Estimated by a model fitted to DFT

ML-predicted HSE06 run on zinc-blende ZnTe, nearest-neighbor pair of a vacant Zn site and Sn in place of one Zn atom finished: energy lowering upon pairing, Sn_Zn(+2) + v_Zn(-2) → Sn_Zn–v_Zn(0) = 1.27 eV
ML-estimated HSE06 run on rutile GeO2, P_Ge substitutional defect directly beside one Al atom in place of a host Ge atom finished: stabilization energy of the pair in Al_Ge(0) + P_Ge(+1) → Al_Ge–P_Ge(+1) = 0.35 eV
estimated HSE06 run on zinc-blende AlAs (F-43m), V_As defect paired with a single Mo atom replacing Al at nearest-neighbour distance (remark: shallow levels aren't counted) finished: location of ε(-1/-2) above the valence band edge = 1.88 eV
surrogate r2SCAN run on LiTaO3, As on the O site paired with a O vacancy, q = -1, rhombohedral finished: migration enthalpy = 3.63 eV
ML-predicted HSE06 run on hexagonal La2O3 (P-3m1), single C interstitial next to substitutional Y on the La site finished: binding energy associated with Y_La(0) + C_i(+2) → Y_La–C_i(+2) = 0.49 eV
ML-estimated HSE06 run on cubic BAs, F on As's site next to a vacancy of B (remark: shallow levels aren't counted) finished: thermodynamic -1/-2 level above the valence band = 1.65 eV
ML-predicted r2SCAN run on GaN, diffusing Ti interstitials, q = +4, wurtzite finished: hopping barrier for long-range diffusion = 1.72 eV
ML-HSE06 run on HfZrO4 (Pc), W-on-Hf substitution adjacent to one Ta atom in place of a host Hf atom, an ordered alloy finished: binding energy of the pair in charge state +2 = 0.05 eV
estimated HSE06 run on Si (Fd-3m), substitutional Ba on the Si sublattice diffusing with a Si vacancy carrying total charge +2, diamond-cubic finished: activation energy for migration = 2.39 eV
ML-HSE06 run on MgO (Fm-3m), Ga_O-Mn_i complex finished: pair binding energy (Ga_O(+3) + Mn_i(+3) → Ga_O–Mn_i(+6)) = -1.75 eV
ML-HSE06 run on ferroelectric orthorhombic HfO2, P occupying one Hf site immediately neighbouring F occupying one O site finished: equilibrium binding energy at mid-gap = 0.37 eV
surrogate r2SCAN run on TiO2, interstitially diffusing W carrying total charge +2, anatase finished: long-range migration barrier = 1.82 eV
surrogate HSE06 run on zinc-blende GaP, complex of fluorine at a phosphorus site and magnesium at a gallium site finished: binding energy (Fermi level at the conduction band's bottom) = 0.5 eV
ML-HSE06 run on α-quartz SiO2, Li_Si-Mg_Si complex finished: complex binding energy with E_F at mid-gap = 0.47 eV
surrogate HSE06 run on h-BN (P63/mmc), substitutional Cl on the N site in the first coordination shell of the N monovacancy finished: energy released by the reaction Cl_N(0) + v_N(-1) → Cl_N–v_N(-1) = 1.71 eV
ML-HSE06 run on β-Si3N4 (P63/m), P on N's site next to Se on N's site finished: binding energy with the Fermi level at the valence band's top = -0.62 eV
estimated r2SCAN run on zinc-blende InP, +2 state of interstitial W finished: migration energy = 1.17 eV
ML-HSE06 run on 4H-SiC, single Ti atom replacing Si paired with an interstitial C atom at nearest-neighbour distance finished: binding energy of the complex formed via Ti_Si(0) + C_i(-1) → Ti_Si–C_i(-1) = 1.48 eV
ML-predicted r2SCAN run on Y3Al5O12, Sb interstitial with charge -1, garnet finished: migration barrier = 0.7 eV
surrogate HSE06 run on 2H-WSe2 (P63/mmc), Ga in place of one W atom next to W at a Se site finished: binding energy (positive if they attract) (Ga_W(-2) + W_Se(0) → Ga_W–W_Se(-2)) = 0.23 eV
ML-r2SCAN run on CdTe (F-43m), Ta atom at an interstitial site, q = 0, zinc-blende finished: long-range migration barrier = 0.87 eV
ML-predicted HSE06 run on sapphire (Al2O3), defect pair of a vanadium interstitial defect and substitutional indium on the aluminum site (remark: shallow levels aren't counted) finished: transition level above valence band (0/-1) = 6.76 eV
estimated HSE06 run on rutile SnO2 (P42/mnm), vacancy of O next to interstitial Fe finished: defect-pair binding energy for v_O(+2) + Fe_i(+1) → v_O–Fe_i(+3) = -0.4 eV
ML-predicted HSE06 run on wurtzite AlN, arsenic replacing a nitrogen atom next to a lutetium atom occupying an aluminum site (remark: shallow levels aren't counted) finished: +3/+2 thermodynamic level below the CBM = 4.98 eV